# Learned estimates of DFT results for real and hypothetical materials (not calculations)

Within ML-DFT-HSE06, Co on Au's site in Au2(SeO3)2(SeO4) [Cmc21] (remark: further charges may be stable) is found to have a (0/−1) defect level above the top of the valence band of 1.9 eV.
Within ML-r2SCAN+rVV10 with HSE06 band edges, S at the As position in lanthanum diarsenide [#14] (remark: further charges may be stable) is found to have a (0/−1) defect level above the top of the valence band of 0.2 eV.
Within ML-DFT-HSE06, an In vacancy in indium monotelluride [#160] (remark: further charges may be stable) is found to have a (0/−1) defect level above the top of the valence band of 0.0 eV.
A substitutional P impurity in germanium [#223] was studied in ML-r2SCAN with HSE06 band edges (remark: further charges may be stable), where its (0/−1) defect level above the top of the valence band equals 1.1 eV.
O vacancy in Ba3La3FeCu12O21 [Cm] was studied in ML-DFT-HSE06 (remark: further charges may be stable), where its (0/−1) defect level above the top of the valence band equals 1.7 eV.
Within ML-PBE0, Mg on Sc's site in Sc2O3 [Ia-3] (remark: further charges may be stable) is found to have a (0/−1) defect level above the top of the valence band of 1.1 eV.
Within ML-r2SCAN+rVV10 with HSE06 band edges, interstitial As in GaAs [F-43m] (remark: further charges may be stable) is found to have a (0/−1) defect level above the top of the valence band of 0.9 eV.
Within ML-DD-RSH-CAM, Ge at the P position in iron tetraphosphide [#14] (remark: further charges may be stable) is found to have a (0/−1) defect level above the top of the valence band of 0.8 eV.
Within ML-r2SCAN with HSE06 band edges, N on O's site in MgAl2O4 [Cmcm] (remark: further charges may be stable) is found to have a (0/−1) defect level above the top of the valence band of 2.4 eV.
Within ML-DFT-HSE06, Zn at the Ca position in BeCaSi2Sb4 [#82] (remark: further charges may be stable) is found to have a (0/−1) defect level above the top of the valence band of 0.8 eV.
Within ML-DFT-HSE06, Sc on Hf's site in Hf3ZrO8 [P-1] (remark: further charges may be stable) is found to have a (0/−1) defect level above the top of the valence band of 0.6 eV.
Li at the Mg position in MgRb2H4 [#139] was studied in ML-r2SCAN with HSE06 band edges (remark: further charges may be stable), where its (0/−1) defect level above the top of the valence band equals 1.5 eV.
Within ML-DFT-HSE06, Li on Ca's site in Ca2ThSi8O20 [I422] (remark: further charges may be stable) is found to have a (0/−1) defect level above the top of the valence band of 1.2 eV.
Within ML-r2SCAN with HSE06 band edges, N on Ta's site in Ba5Ta4O15 [P-3m1] (remark: further charges may be stable) is found to have a (0/−1) defect level above the top of the valence band of 2.4 eV.
A Cr-on-Fe antisite defect in CrFe3O6 [#206] was studied in ML-DFT-HSE06 (remark: further charges may be stable), where its (0/−1) defect level above the top of the valence band equals 2.6 eV.
Within ML-DFT-HSE06, Li at the Sr position in strontium magnesium fluoride [#36] (remark: further charges may be stable) is found to have a (0/−1) defect level above the top of the valence band of 1.3 eV.